Estimates for ideal, clean interfaces

compound; functional; remark; ideal work of separation [J m⁻²]
Fm-3m LaMg3(110) on P42/mnm RuO2(110); estimated r2SCAN+rVV10; -; 4.32
Fm3̄m LaH₂(111) on top of P3̄m1 TiS₂(0001); estimated r2SCAN+rVV10; this method failed a lab check: work of separation; 2.01
Pm3̄m YAg(111) on top of R3̄c Ni₃C(112̄3); estimated r2SCAN+rVV10; -; 3.18
Cmcm ZrSi(010) on top of P6₃/mmc V₂AlC(0001); estimated r2SCAN+rVV10; -; 4.49
P63mc MoN(10-10) on Pnma CsPbBr3(010); estimated r2SCAN+rVV10; this method failed a lab check: work of separation; 1.15
P6₃/mmc Pt₂Si₃(0001) on top of Fm3̄m Co(100); estimated r2SCAN+rVV10; -; 3.72
Pm3̄m PrMg(100) on top of I4̄ Ti₃Ge(110); estimated r2SCAN+rVV10; -; 2.27
Fm3̄m Ba₂MgWO₆(100) on top of P3̄m1 CaCd₂Sb₂(0001); estimated r2SCAN+rVV10; -; 0.8
Pm3̄m Ti₃AlC(110) on top of P2₁/m TaSe₃(001); estimated r2SCAN+rVV10; -; 3.5
RuAl(110)/InTaO₄(010) (wolframite structure); estimated r2SCAN+rVV10; this method failed a lab check: a work of adhesion's change between two substrates; 1.96
P21/c XeF4(10-2) on I4/mmm Ba3In2O6(001); estimated r2SCAN+rVV10; -; 0.74
I4₁md TaP(103) on top of F4̄3m BeTe(100); estimated r2SCAN+rVV10; this method failed a lab check: work of separation; 1.09
Fm3̄m Au(100) on top of P6₃/mmc Mg(0001); estimated r2SCAN+rVV10; -; 2.8
R3̄c Ni₃C(011̄2) on top of C2/m TaAs₂(201̄); estimated r2SCAN+rVV10; -; 3.23
I4₁/amd Sn(100) on top of Pmmn Ag₃Sn(100); estimated r2SCAN+rVV10; -; 1.26
Pmmn Ag₃Sn(001) on top of Fm3̄m TiC(100); estimated r2SCAN+rVV10; -; 1.59
Fm3̄m HgF₂(100) on top of P4mm BaTiO₃(100); estimated r2SCAN+rVV10; -; 1.63
Pmmn Cu3Ge(100) on Pm-3m TmTl(111); estimated r2SCAN+rVV10; -; 2.18
P3̄m1 MgO₂H₂(0001) on top of R3m MoS₂(0001); estimated r2SCAN+rVV10; -; 0.31
I4/mmm Gd2BiO2(001) on P-6m2 LiPd(10-10); estimated r2SCAN+rVV10; -; 2.59
Fm3̄m SrSe(100) on top of C2/c Li₃TaO₄(001); estimated r2SCAN+rVV10; -; 0.78
P3̄1c Ti₆O(0001) on top of P6̄m2 MoC(112̄0); estimated r2SCAN+rVV10; -; 6.04
Fm3̄m PbSe(100) on top of R3̄m KLaTe₂(101̄4); estimated r2SCAN+rVV10; -; 0.46
I4̄ Zr₃Te(110) on top of C2/c SrGa₄O₇(110); estimated r2SCAN+rVV10; this method failed a lab check: work of separation; 2.62
Pm3̄m VRh₃(110) on top of Pnnm Pd₂B(010); estimated r2SCAN+rVV10; -; 4.09
Fm3̄m Cs₂PtCl₆(111) on top of P3̄m1 SrMg₂N₂(0001); estimated r2SCAN+rVV10; -; 0.59
Cmmm Nb₅B₆(010) on top of P4/nmm PrOBr(001); estimated r2SCAN+rVV10; this method failed a lab check: work of separation; 0.74
I4/mmm ZrAl₃(101) on top of I4/mmm Mn₂Au(001); estimated r2SCAN+rVV10; -; 3.12
Fm3̄m KI(100) on top of P6₃mc CuI(101̄0); estimated r2SCAN+rVV10; -; 0.21
P63/mcm Zr5Al3C(10-10) on Im-3m V(100); estimated r2SCAN+rVV10; -; 3.5
Fm3̄m Al(111) on top of P6̄2m CaP(101̄0); estimated r2SCAN+rVV10; this method failed a lab check: work of separation; 1.27
Pnma PtSi(100) on top of Imm2 Cu₂SnTe₃(010); estimated r2SCAN+rVV10; -; 1.29